{"compound": "BaMg2Fe2N4", "space_group": "Immm", "method": "ML-HSE06", "estimated Eg [eV]": 2.1}
{"compound": "orthorhombic Fr2Fe2Te3Pt2Au3", "space_group": "Pnma", "method": "ML-HSE06", "ε∞": 9}